Machine-learning estimates, not calculations

{"compound": "Pm-3n W(100) on P6/mmm ScB2(11-20)", "method": "ML-estimated r²SCAN+rVV10", "work of separation [J m-2]": 4.8}
{"compound": "Ta3AlC2 (0001) [P6_3/mmc]/Ir (111) [Fm-3m] stack", "method": "ML-estimated r²SCAN+rVV10", "work of separation [J m-2]": 6.4}
{"compound": "YGe (010) [Cmcm]/CuInSe2 (110) [I-42d] stack", "method": "ML-estimated r²SCAN+rVV10", "remark": "this method failed a lab check: work of separation", "work of separation [J m-2]": 1.6}
{"compound": "Pbam Ru5Si3(100) on Fm-3m Ir(100)", "method": "ML-estimated r²SCAN+rVV10", "work of separation [J m-2]": 5.4}
{"compound": "PrH2 (111) [Fm-3m]/Ag2BaGeS4 (100) [I-42m] stack", "method": "ML-estimated r²SCAN+rVV10", "remark": "this method failed a lab check: work of separation", "work of separation [J m-2]": 1.2}
{"compound": "TiRu (110) [Pm-3m]/RbH (100) [Fm-3m] stack", "method": "ML-estimated r²SCAN+rVV10", "remark": "this method failed a lab check: work of separation", "work of separation [J m-2]": 1.2}
{"compound": "F-43m BeS(110) on R3m BaTiO3(11-20)", "method": "ML-estimated r²SCAN+rVV10", "work of separation [J m-2]": 1.2}
{"compound": "Ru (10-10) [P6_3/mmc]/Ti3SiC2 (0001) [P6_3/mmc] stack", "method": "ML-estimated r²SCAN+rVV10", "work of separation [J m-2]": 5.9}
{"compound": "Mo3B2 (100) [P4/mbm]/NbIr (110) [P4/mmm] stack", "method": "ML-estimated r²SCAN+rVV10", "work of separation [J m-2]": 5.3}
{"compound": "Zr5Si3 (10-10) [P6_3/mcm]/SiTe2 (0001) [P-3m1] stack", "method": "ML-estimated r²SCAN+rVV10", "work of separation [J m-2]": 2.8}
{"compound": "In (110) [I4/mmm]/Ti2GaN (0001) [P6_3/mmc] stack", "method": "ML-estimated r²SCAN+rVV10", "work of separation [J m-2]": 3}
{"compound": "CoGa (110) [Pm-3m]/ScB2 (10-11) [P6/mmm] stack", "method": "ML-estimated r²SCAN+rVV10", "work of separation [J m-2]": 3}
{"compound": "MgB2 (10-10) [P6/mmm]/CuGaS2 (110) [I-42d] stack", "method": "ML-estimated r²SCAN+rVV10", "remark": "this method failed a lab check: work of separation", "work of separation [J m-2]": 1.9}
{"compound": "CaTi2O4 (010) [Cmcm]/HoRh (110) [Pm-3m] stack", "method": "ML-estimated r²SCAN+rVV10", "work of separation [J m-2]": 2.5}
{"compound": "Ni3Si (110) [Pm-3m]/GaP (110) [F-43m] stack", "method": "ML-estimated r²SCAN+rVV10", "remark": "this method failed a lab check: work of separation", "work of separation [J m-2]": 2.8}
{"compound": "NdTe (100) [Fm-3m]/V2AlC (0001) [P6_3/mmc] stack", "method": "ML-estimated r²SCAN+rVV10", "work of separation [J m-2]": 2.3}